Surrogate-model predictions

Calculations on R-3m KDyS2(0001) on Cmc21 Cs2S3(110) with ML-r2SCAN+rVV10 yield an ideal work of separation (W_sep) of 0.5 J/m².

With ML-r2SCAN+rVV10, we obtain for Pa-3 CuS2(100) on Ibam SiSe2(110) (remark: this method failed a lab check: work of separation) an ideal work of separation (W_sep) of 0.19 J/m².

Calculations on bcc W(110) covered by orthorhombic CuTe(001) with ML-r2SCAN+rVV10 yield an ideal work of separation (W_sep) of 1.76 J/m².

With ML-r2SCAN+rVV10, we obtain for Pmmm KAuO2(001) on Pnma GeSe(100) an ideal work of separation (W_sep) of 0.26 J/m².